Task: estimate the ML-r²SCAN+rVV10 result for hexagonal Be4AlC2HS (P63mc) (300 K).
Answer: k_L (no isotope scattering) 33 W m-1 K-1

Task: estimate the ML-r²SCAN+rVV10 result for monoclinic As2O8Se (C2/m) (temperature: 300).
Answer: lattice contribution to the thermal conductivity at 300 K (directional average, single isotope per element, r2SCAN + BTE) 15.2 W m-1 K-1

Q: What does ML-r2SCAN give for monoclinic AsIr2SbZr2 (Pm) (300 K)?
A: The k_L (no isotope scattering) is 12.5 W m-1 K-1.

Q: What does ML-r²SCAN+U+rVV10 give for rhombohedral Br6Cs4Mn (R-3c) (300 K)?
A: The k_L (no isotope scattering) is 0.39 W m-1 K-1.

Q: What does ML-r²SCAN+rVV10 give for orthorhombic As4SiZn3 (Pmna) (300 K)?
A: The k_L (no isotope scattering) is 6.1 W m-1 K-1.

Task: estimate the ML-r2SCAN result for orthorhombic Na3B5O9·H2O (Pca21) (300 K).
Answer: k_L (no isotope scattering) 1.66 W m-1 K-1

Q: What does ML-r2SCAN give for RbK2VO4 (P-1) (at 300 K)?
A: The k_L (no isotope scattering) is 0.72 W m-1 K-1.

Q: What does ML-r2SCAN give for cubic Cu3Sb4Sm3 (I-43d) (300 K)?
A: The k_L (no isotope scattering) is 2.55 W m-1 K-1.

Q: What does ML-r2SCAN give for rhombohedral Ca7GeO32Sr24 (R3m) (300 K)?
A: The k_L (no isotope scattering) is 2.88 W m-1 K-1.

Task: estimate the ML-r2SCAN result for tetragonal HfO8RaV2 (P42nm) (300 K).
Answer: k_L (no isotope scattering) 1.36 W m-1 K-1

Task: estimate the ML-r2SCAN result for monoclinic B2CaS4 (P21/c) (300 K).
Answer: k_L (no isotope scattering) 2.07 W m-1 K-1

Q: What does ML-r2SCAN give for tetragonal AlBe2LiS4 (I-4) (temperature: 300)?
A: The lattice contribution to the thermal conductivity at 300 K (directional average, single isotope per element, r2SCAN + BTE) is 36 W m-1 K-1.